Estimated by a model fitted to DFT

The beryllium–lithium complex (Be_Ga–Li_Ga) in GaP was studied in ML-HSE, where its pairing energy (energy cost of separating the pair) for neutral pair from neutral constituents equals 0.38 eV.

Within ML-predicted HSE, Pd migration by the interstitial mechanism in Y3Al5O12 [Ia-3d] (garnet, charge +2) is found to have a migration barrier of 0.95 eV.